Crystal, Theory, Estimated Eg(second layer) [eV]
In0.625Ga0.375As0.4375P0.5625/In0.9375Ga0.0625As0.625P0.375 heterostructure on a (001) InP substrate, ML-HSE06 + spin-orbit coupling, 0.7
GaAs0.1875P0.8125/In0.4375Al0.3125Ga0.25P on ZnS0.125Se0.875(001), ML-HSE06 + spin-orbit coupling, 2.2
GaAs1−xPx (x = 0.125)/Al0.25Ga0.75As0.375P0.625 heterostructure on a (001) In0.625Ga0.375P substrate, ML-HSE06 + spin-orbit coupling, 1.6
InxAl1−xP (x = 0.1875)/GaP heterostructure on a (110) Ge substrate, ML-HSE06 + spin-orbit coupling, 1.7
In0.1875Al0.1875Ga0.625N/InxAl1−xN (x = 0.375) heterostructure on a (10−10) In0.3125Al0.6875N substrate, ML-HSE06 + spin-orbit coupling, 2.8
Al0.9375Ga0.0625P0.25Sb0.75/GaSb heterostructure on a (001) In0.625Al0.375As substrate, ML-HSE06 + spin-orbit coupling, 0.7
In0.5625Al0.4375As0.5625Sb0.4375/AlxGa1−xSb (x = 0.75) heterostructure on a (001) GaSb substrate, ML-HSE06 + spin-orbit coupling, 1.4
Ge/Si1−xGex (x = 0.03125) heterostructure on a (110) Si0.75Ge0.25 substrate, ML-HSE06 + spin-orbit coupling, 1.1
InxAl1−xAs (x = 0.875)/In0.3125Al0.375Ga0.3125Sb heterostructure on a (001) In0.375Ga0.625Sb substrate, ML-HSE06 + spin-orbit coupling, 0.8
AlxGa1−xN (x = 0.625)/In0.125Al0.625Ga0.25N heterostructure on a (0001) GaN substrate, ML-HSE06 + spin-orbit coupling, 3.9
AlxGa1−xAs (x = 0.1875)/Si1−xGex (x = 0.90625) heterostructure on a (110) GaAs substrate, ML-HSE06 + spin-orbit coupling, 0.7
In0.875Ga0.125As0.4375P0.5625/AlAs1−xSbx (x = 0.5625) heterostructure on a (001) InAs substrate, ML-HSE06 + spin-orbit coupling, 1.4
In0.75Ga0.25As0.5Sb0.5/Al0.625Ga0.375As0.25Sb0.75 heterostructure on a (001) InAs substrate, ML-HSE06 + spin-orbit coupling, 1.3
Si1−xGex (x = 0.90625)/ZnSe1−xTex (x = 0.1875) heterostructure on a (001) GaAs0.0625P0.9375 substrate, ML-HSE06 + spin-orbit coupling, 1.8
InAs/HgxMg1−xTe (x = 0.5625) heterostructure on a (001) CdTe substrate, ML-HSE06 + spin-orbit coupling, 0.9
Ge/Si1−xGex (x = 0.4375) heterostructure on a (110) Si0.25Ge0.75 substrate, ML-HSE06 + spin-orbit coupling, 1.0
GaAs0.625Sb0.375/Al0.75Ga0.25As on AlAs0.6875Sb0.3125(110), ML-HSE06 + spin-orbit coupling, 1.8
Ga/Si1−xGex (x = 0.875) heterostructure on a (001) Ge substrate, ML-HSE06 + spin-orbit coupling, 0.8
In0.75Ga0.25As0.6875P0.3125/In0.9375Ga0.0625P on InP(001), ML-HSE06 + spin-orbit coupling, 1.4
In0.125Ga0.875As0.1875P0.8125/GaAs heterostructure on a (001) Al0.8125Ga0.1875P substrate, ML-HSE06 + spin-orbit coupling, 1.4
InxGa1−xAs (x = 0.6875)/InxGa1−xP (x = 0.6875) heterostructure on a (001) InP substrate, ML-HSE06 + spin-orbit coupling, 1.3
Mg0.125Zn0.875O/Al0.8125Ga0.1875N on ZnO(0001), ML-HSE06 + spin-orbit coupling, 4.1
GaAs/GaAs1−xPx (x = 0.0625) heterostructure on a (110) In0.875Al0.125P substrate, ML-HSE06 + spin-orbit coupling, 0.7
GaAs0.9375Sb0.0625/AlAs0.0625P0.9375 on GaAs0.25P0.75(001), ML-HSE06 + spin-orbit coupling, 2.2
Ge0.96875Sn0.03125/ZnS0.25Se0.75 on Si0.5Ge0.5(001), ML-HSE06 + spin-orbit coupling, 2.3
Si0.125Ge0.875/Si0.625Ge0.375 on Si(001), ML-HSE06 + spin-orbit coupling, 0.8
GaAs0.5P0.5/GaAs0.125P0.875 on GaAs(110), ML-HSE06 + spin-orbit coupling, 1.7
InAs1−xPx (x = 0.875)/InxAl1−xAs (x = 0.8125) heterostructure on a (110) MgTe substrate, ML-HSE06 + spin-orbit coupling, 0.20
InxAl1−xAs (x = 0.6875)/AlxGa1−xSb (x = 0.4375) heterostructure on a (001) In0.625Al0.375As substrate, ML-HSE06 + spin-orbit coupling, 1.0
AlxGa1−xN (x = 0.125)/InxGa1−xN (x = 0.1875) heterostructure on a (10−10) Al0.1875Ga0.8125N substrate, ML-HSE06 + spin-orbit coupling, 2.5
GaAs1−xSbx (x = 0.875)/CdSe1−xTex (x = 0.0625) heterostructure on a (110) ZnTe substrate, ML-HSE06 + spin-orbit coupling, 1.3
MgS0.375Se0.625/CdS0.875Te0.125 on InP(001), ML-HSE06 + spin-orbit coupling, 1.6